Estimates, from a fitted model

Columns: ML-estimated band gap [eV]; ML-estimated Debye characteristic temperature [K]
Er2ZnS4 | 2.84, 276
Pb0.6Hg0.4O | 2.23, 147
Hf$_{0.8}$W$_{0.2}$S$_{0.62}$Se$_{1.38}$ | 0.85, 206
Sr$_{2}$In$_{0.75}$Ga$_{0.25}$SbO$_{6}$ (P2$_{1}$/c, no. 14) | 4.10, 467
AlCa$_{0.9}$Mg$_{2}$N$_{3}$Sr$_{0.1}$ | 3.55, 641
RbLaPtSe4 | 1.28, 175
AlN0.9997C0.0003 | 6.12, 971
YWN$_{3}$ | 2.02, 370
K$_{3}$As$_{7}$ | 1.50, 170
PSiS | 2.11, 282
Ca$_{1.75}$Ba$_{0.25}$ZnAs$_{2}$ | 1.28, 305
In$_{1.73}$Ga$_{0.27}$CuS$_{3.5}$ | 1.57, 268
Cs$_{3}$GaO$_{3}$ | 3.90, 181
SrBiS$_{2}$Cl | 1.35, 209
ZnSe$_{0.85}$S$_{0.15}$ | 2.69, 279
Cs$_{4}$Mg$_{2}$Sb$_{2}$Se$_{7}$ | 2.20, 133